Estimates, from a fitted model

# ML-estimated lattice thermal conductivity [W/(m K)]; ML-estimated formation energy [eV/atom]; ML-estimated thermal conductivity [W/mK]
CoCu₂GeTe₄ 4.0 -0.16 2.9
Cu₀.₀₀₅Ag₀.₀₀₅Bi₂TeSe₂ 0.79 -0.26 0.9
Ag₀.₈₇RbBa₀.₁₃Se₂ 0.40 -0.80 0.38
Ag3P 0.9 0.03 26
NbO₃ 5.8 -2.63 4.0
Cl₀.₀₆Pb₃Ta₇.₉₄ 4.1 0.00 8
LuTi₂Ni₄Sb₄ 3.3 -0.65 3.1
Co₅NiO₈ 29 -1.34 7.8
CaRu1.97As1.9Ge0.1 4.4 -0.67 16
Cr₀.₉₄Ga₀.₀₆CuS₂ (space group R3m) 1.2 -0.72 1.0
La₄Eu₀.₉₆Sn₀.₉₅₅₂Sb₁₀.₉₈₄₈ 0.9 -0.86 4.2
P₄GeAs₂ 6.6 -0.04 4.1
Al3Os 5.5 -0.48 10
K₇Mg₃TaP₆ 1.2 -0.71 1.4
GdRh₂.₄Ir₀.₆B (space group Pm-3m) 6.4 -0.73 12
SmMg₀.₀₃₉Ni₀.₇₄₁Bi₂.₀₈ 1.3 -0.63 9